Properties predicted by machine learning (not calculations):

[ML-r2SCAN] Mg2VO4 (I4/mmm, No. 139): static dielectric constant κ = 39
[an ML model of the study of a defect (r²SCAN, against HSE06's band edges)] Rb2K2IrO4 (C2/m), interstitial O (remark: further charges may be stable): ΔEf of the defect at midgap under optimal growth conditions for its formation = 1.2 eV